These calculated values have been blurred a little, so none is exact

{"compound": "AlAs", "space_group": "F-43m", "system": "vanadium migration by the interstitial mechanism, zinc-blende, charge 0, unpaired electrons: 5", "method": "approximate r²SCAN", "migration barrier for 3D diffusion [eV]": 1.23}
{"compound": "YOF", "space_group": "R-3m", "system": "Si migration by the interstitial mechanism, rhombohedral, charge 0", "method": "approximate HSE06", "remark": "In r2SCAN a form with the displaced host atom further from the guest, or the host further rearranged, lies up to 0.4 eV below the lowest compact form; In r2SCAN the search met a form with two or more host atoms on other elements' sites, 1.7 eV under the path's top", "kinetic barrier to long-range diffusion (within the (0 0 1) plane) [eV]": 1}
{"compound": "GeO2", "space_group": "P3121", "system": "migration of interstitial H, α-quartz, charge +1", "method": "approximate r2SCAN", "hopping barrier for long-range diffusion (in all three dimensions) [eV]": 0.37}
{"compound": "HfSiO4", "space_group": "I41/amd", "system": "Co_i [0], zircon-type, unpaired electrons: 1", "method": "approximate r2SCAN", "diffusion barrier (along [0 0 1]) [eV]": 0.18}
{"compound": "monoclinic zirconium(IV) oxide", "space_group": "P2_1/c, monoclinic", "system": "interstitial vanadium diffusion, q = +5", "method": "approximate hybrid DFT (HSE06)", "energy barrier for migration along [1 0 1] [eV]": 2.37}
{"compound": "ZnSe", "space_group": "F-43m", "system": "Cr migration by the interstitial mechanism, zinc-blende, charge +2, unpaired electrons: 4", "method": "approximate HSE06", "diffusion barrier (in all three dimensions) [eV]": 1.36}
{"compound": "silicon", "system": "Ca interstitial with charge +2", "method": "approximate r2SCAN", "long-range migration barrier (in all three dimensions) [eV]": 1.97}
{"compound": "BN", "space_group": "P63/mmc", "system": "F_N–V_N complex in the +3 charge state, hexagonal", "method": "approximate r2SCAN", "remark": "r2SCAN's barrier changed by -0.39 eV from the smaller supercell to the larger, so it may not be converged in the cell's size; The guest and the vacancy have formal charges of one sign, so they may repel, and be kept together only by the definition; At the highest saddle the closed shell isn't the lowest electronic state", "hopping barrier for long-range diffusion (in all three dimensions) [eV]": 4.2}
{"compound": "fcc Ag", "system": "H interstitial", "method": "approximate r2SCAN", "energy barrier for diffusion (excluding formation) (in all three dimensions) [eV]": 0.24}
{"compound": "Si2N2O", "space_group": "Cmc21", "system": "interstitial hafnium diffusion, orthorhombic, charge +2, unpaired electrons: 2", "method": "approximate HSE06", "activation energy for migration (along [0 0 1]) [eV]": 0.91}
{"compound": "InGaAs2", "system": "Ag in interstitial configuration carrying total charge +1, ordered zinc-blende", "method": "approximate r2SCAN", "migration barrier (in all three dimensions) [eV]": 0.24}
{"compound": "Cu2O", "system": "-1 state of interstitial Cl atoms, cuprite", "method": "approximate r2SCAN", "remark": "The lowest form's or the saddle's largest moves, in the smaller cell and then in HSE06, add up to over 0.8 Å, so HSE06's value is less sure", "migration energy (in all three dimensions) [eV]": 0.37}
{"compound": "ZnTe", "space_group": "F-43m", "system": "Se migration by the vacancy mechanism, zinc-blende, on Te's site, paired with a vacancy of Te, charge 0", "method": "approximate HSE06", "migration barrier (in all three dimensions) [eV]": 2.3}
{"compound": "Y2O3", "space_group": "Ia-3", "system": "interstitial Mn diffusion, bixbyite, charge +2, unpaired electrons: 5", "method": "approximate r2SCAN", "migration enthalpy (in all three dimensions) [eV]": 0.33}
{"compound": "zircon, ZrSiO4", "system": "mobile interstitial N with charge +3", "method": "approximate r2SCAN", "activation energy for migration (in all three dimensions) [eV]": 3.01}
{"compound": "Al2O3", "space_group": "C2/m", "system": "interstitial hydrogen diffusion, θ-phase, charge -1", "method": "approximate HSE06", "kinetic barrier to long-range diffusion (along [0 1 0]) [eV]": 0.9}
{"compound": "WSe2", "space_group": "P63/mmc", "system": "migration of interstitial As, bulk 2H, charge +1, unpaired electrons: 2", "method": "approximate r2SCAN", "remark": "r2SCAN's barrier changed by -0.17 eV from the smaller supercell to the larger, so it may not be converged in the cell's size", "migration enthalpy (within the (0 0 1) plane) [eV]": 0.27}
{"compound": "ZnO", "space_group": "P63mc", "system": "+3 state of Sb(i), wurtzite", "method": "approximate HSE06", "remark": "In r2SCAN a form with the displaced host atom further from the guest, or the host further rearranged, lies up to 0.3 eV below the lowest compact form", "migration barrier (within the (0 0 1) plane) [eV]": 0.19}
{"compound": "C", "space_group": "Fd-3m", "system": "bismuth migration by the vacancy mechanism, diamond-cubic, on C's site, paired with a vacancy of C, charge -1", "method": "approximate r2SCAN", "remark": "r2SCAN's barrier changed by -0.99 eV from the smaller supercell to the larger, so it may not be converged in the cell's size", "diffusion barrier (in all three dimensions) [eV]": 10.31}
{"compound": "LaAlO3", "space_group": "R-3c", "system": "interstitially diffusing Mo with charge +2, rhombohedral, unpaired electrons: 4", "method": "approximate r2SCAN", "remark": "If the spin changes on the way, to 2 unpaired electrons, the barrier in r2SCAN could be as low as 0.89 eV; If the spin changes on the way, to 2 unpaired electrons, the barrier in HSE06 could be as low as 0.89 eV; If the spin changes on the way, to 0 unpaired electrons, the barrier in r2SCAN in the smaller cell could be as low as 1.03 eV; In r2SCAN, in the smaller cell, this record's own spin lies at only 1.24 eV at the highest saddle of the path with 0 unpaired electrons", "energy barrier for diffusion (excluding formation) (in all three dimensions) [eV]": 2.31}
{"compound": "CoSi2", "space_group": "Fm-3m", "system": "vacancy-assisted Cu on Co sites (with V_Co), fluorite-type", "method": "approximate r2SCAN", "rate-limiting migration barrier (in all three dimensions) [eV]": 2.01}
{"compound": "CaF2", "space_group": "Fm-3m", "system": "mobile interstitial Zn in charge state +2, fluorite-type", "method": "approximate r2SCAN", "migration barrier (in all three dimensions) [eV]": 1.82}
{"compound": "GaP", "system": "Zn on interstitial sites [0], zinc-blende", "method": "approximate HSE06", "energy barrier for diffusion (excluding formation) (in all three dimensions) [eV]": 1.16}
{"compound": "SiO2", "space_group": "P3221", "system": "Zn migration by the interstitial mechanism, α-quartz, charge 0", "method": "approximate HSE06", "diffusion barrier (along [0 0 1]) [eV]": 0.08}
{"compound": "LiTaO3", "space_group": "R3c", "system": "nickel migration by the interstitial mechanism, rhombohedral, charge 0", "method": "approximate HSE06", "long-range migration barrier (within the (0 0 1) plane) [eV]": 0.96}
{"compound": "SiC", "space_group": "P63mc", "system": "B on interstitial sites with charge +3, 4H", "method": "approximate r2SCAN", "migration energy (within the (0 0 1) plane) [eV]": 1.39}
{"compound": "rock-salt MgO", "system": "interstitial He atom in the 0 charge state", "method": "approximate r2SCAN", "migration barrier (in all three dimensions) [eV]": 0.53}
{"compound": "WC-type TaN", "system": "Pt_Ta-V_Ta pair", "method": "approximate r2SCAN", "energy barrier for diffusion (excluding formation) (within the (0 0 1) plane) [eV]": 3.65}
{"compound": "ZrN", "system": "vacancy-assisted Pt on Zr sites (with V_Zr), rock-salt", "method": "approximate r2SCAN", "kinetic barrier to long-range diffusion (in all three dimensions) [eV]": 3.2}
{"compound": "CdTe", "system": "Li_Cd–V_Cd complex with charge -3, zinc-blende", "method": "approximate r2SCAN", "remark": "The guest and the vacancy have formal charges of one sign, so they may repel, and be kept together only by the definition", "long-range migration barrier (in all three dimensions) [eV]": 0.9}
{"compound": "SnO", "system": "interstitial F atoms in charge state -1, tetragonal", "method": "approximate r2SCAN", "activation energy for migration (within the (0 0 1) plane) [eV]": 0.19}
{"compound": "YF3", "space_group": "Pnma", "system": "-2 state of the O interstitial, orthorhombic", "method": "approximate HSE06", "migration energy (within the (1 0 0) plane) [eV]": 0.59}